Estimates, from a fitted model

# ML-estimated elastic constant c33 [gigapascals]; ML-estimated thermal conductivity λ [W/m·K]; ML-estimated modulus of compression [GPa]; ML-estimated mean atomic volume [Å³]; ML-estimated Debye temperature [kelvin]
Sc2In4Ge2Fe (No. 139) | 143 15 84 20 268
Bi2HgO4 (No. 166) | 90 1.2 45.2 17.1 174
LaAsPd | 116 2.2 89 22 254
SrBa4S5 | 95 2.8 48.0 31 250
Co2S3 | 193 7.7 104 14.8 454
Hg3Co | 97 13 71 19.1 130
Ge0.04Si0.96C | 498 170 217 10.5 1081
Mg0.4Cu0.6O | 167 6.0 112 9.8 486
F2 | 11.0 2.3 4.01 15.2 157
RhN | 530 51 285 10.2 457
Mg0.9Mn0.1O2H2 | 54 7.8 43.6 8.2 565
Mn0.98Zn0.0001Mg0.0099Ca0.01CO3 | 131 3.9 111 10.3 530
FeC0.2Ge0.8O3 | 172 2.9 116 11.6 446
Fe2Cr | 296 17 187 11.6 507
MoLiKO4 | 44.6 2.0 27.0 16.5 288
GaNbS4 | 60 2.3 33.1 23 271